{"formula": "a-Hf0.76Mg0.24O0.738N0.681", "xc": "ML-r2SCAN+rVV10", "remark": "a learned potential made the glass", "E-modulus [GPa]": 156}